Estimates for ideal, clean interfaces

ScB2 (0001) covered by PdCoO2 (0001); surrogate r2SCAN+rVV10; work of interfacial separation 6.9 J m-2
F-43m BAs(110) on Fm-3m KI(100); surrogate r2SCAN+rVV10; work of interfacial separation 0.28 J m-2
Dy (10-11) covered by YSi (010); surrogate r2SCAN+rVV10; work of interfacial separation 1.73 J m-2
P63/mcm Zr5Si3(10-11) on Pm-3m PaIr3(110); surrogate r2SCAN+rVV10; work of interfacial separation 5.02 J m-2
Im-3m W(100) on I-4 Ni3P(100); surrogate r2SCAN+rVV10; work of interfacial separation 5.5 J m-2
Cu3NbS4 (110) covered by BaSrTi2O6 (100) [perovskite (110)]; surrogate r2SCAN+rVV10; work of interfacial separation 1.19 J m-2
TiAl (110) covered by ThGe (100); surrogate r2SCAN+rVV10; work of interfacial separation 2.18 J m-2
CuAu (110) covered by Cu3Ge (100); surrogate r2SCAN+rVV10; work of interfacial separation 2.59 J m-2
Ni5Ge3 (100) covered by Ni3P (110); surrogate r2SCAN+rVV10; work of interfacial separation 3.07 J m-2
Fm-3m Ac(111) on P213 OsSi(100); surrogate r2SCAN+rVV10 (remark: this method failed a lab check: work of separation); work of interfacial separation 3.53 J m-2
P41212 TeO2(101) on I41/amd TbPO4(110); surrogate r2SCAN+rVV10; work of interfacial separation 0.63 J m-2
Zr (0001) covered by Cu3Sn (100); surrogate r2SCAN+rVV10; work of interfacial separation 3.3 J m-2
BeTe (110) covered by Bi2Ru2O7 (110); surrogate r2SCAN+rVV10 (remark: this method failed a lab check: work of separation); work of interfacial separation 1.4 J m-2
WC (10-11) covered by Cr3C2 (001); surrogate r2SCAN+rVV10; work of interfacial separation 5.37 J m-2
CuAu(101) on BaF2(110) (fluorite structure); surrogate r2SCAN+rVV10 (remark: this method failed a lab check: a work of adhesion's change between two substrates); work of separation (WoS) 0.44 J m-2
YH2 (110) covered by Pd4Se (001); surrogate r2SCAN+rVV10; work of interfacial separation 3.19 J m-2